Estimated by a model fitted to DFT

crystal  method  separation work [J/m2]
Pm-3m YMg(111) on I4/mcm TiSb2(112)  estimated r2SCAN+rVV10  2.61
Y3Ge4(001)/NbIr(100) interface  estimated r2SCAN+rVV10  3.79
ZnSiO3(110)/ZnCN2(110) interface  estimated r2SCAN+rVV10  0.85
P42/mnm RuO2(110) on Pm-3m Pd3Sn(100)  estimated r2SCAN+rVV10  1.86